Output of a DFT surrogate for known or invented materials:

Compound & Functional & Remark & Electron injection barrier [eV] \\
\hline
hexagonal Ti₂GaC(0001)/hexagonal GaN(101̄0), coincidence cell 3 & ML-r²SCAN+rVV10 with HSE06 band edges & this method failed a lab check & 0.9 \\
orthorhombic PtSi(100)/cubic Li₂AgSb(110) & ML-r²SCAN+rVV10 with HSE06 band edges & this method failed a lab check & 1.0 \\
cubic ThN(111)/6H SiC(101̄0) & ML-r²SCAN+rVV10 with HSE06 band edges & this method failed a lab check & 1.5 \\
body-centered tetragonal In(101)/rock-salt TbN(100) & ML-r²SCAN+rVV10 with HSE06 band edges & this method failed a lab check; 4f levels left out & -0.3 \\
hcp Er(0001)/rhombohedral Sb₂Te₃(0001) & ML-r²SCAN+rVV10 with HSE06 band edges & this method failed a lab check; 4f levels left out & -0.2 \\
hexagonal Nb₄AlC₃(0001)/cubic PbSe(111) & ML-r²SCAN+rVV10 with HSE06 band edges & this method failed a lab check & -0.4 \\
orthorhombic Ni₃B(011)/orthorhombic Sc₂Te₃(001) & ML-r²SCAN+rVV10 with HSE06 band edges & this method failed a lab check & 0.2 \\
cubic TiN(100)/orthorhombic LaCrO₃(100) & ML-r²SCAN+rVV10 with HSE06 band edges & this method failed a lab check & 1.4 \\
α-MoB(001)/tetragonal Cu₂CdSnS₄(001) & ML-r²SCAN+rVV10 with HSE06 band edges & this method failed a lab check & 0.2 \\
tetragonal ZrS(001)/tetragonal BaSrTi₂O₆(110) [perovskite (100)] & ML-r²SCAN+rVV10 with HSE06 band edges & this method failed a lab check & 0.1 \\
cubic ZrB₁₂(100)/cubic Si(100) & ML-r²SCAN+rVV10 with HSE06 band edges & this method failed a lab check & 0.6 \\
Fm-3m Cu(111) on I4/mcm KN3(001) & ML-r²SCAN+rVV10 with HSE06 band edges & this method failed a lab check & 2.9 \\